compound  theory  predicted bandgap of the first layer [eV]
Hg0.5Cd0.5S0.625Se0.375/In0.5Al0.5As0.75P0.25 on ZnTe(001)  ML-HSE06 with spin–orbit coupling  0.78